Surrogate-model predictions

## I-42d CuAlS2(110) deposited on R-3m RbNdS2(10-14)
ML-predicted r²SCAN+rVV10 results
work of separation per unit area: 0.6 J/m2

## I4/mmm NbPd3(112) deposited on Pm-3m TiIr3(111)
ML-predicted r²SCAN+rVV10 results
work of separation per unit area: 5.2 J/m2

## C2/c Y2MoO6(100) deposited on Cmc21 Ca3Ti2O7(100)
ML-predicted r²SCAN+rVV10 results
work of separation per unit area: 1.3 J/m2

## P4/mmm MnPt(101) deposited on Fm-3m ScSe(100)
ML-predicted r²SCAN+rVV10 results
work of separation per unit area: 1.9 J/m2